- KVO3 in R3m: ML-r2SCAN integrated IR intensity (strongest peak) 4171 km/mol
- C18H19N in C2, no. 5: ML-r2SCAN integrated IR intensity (strongest peak) 602 km/mol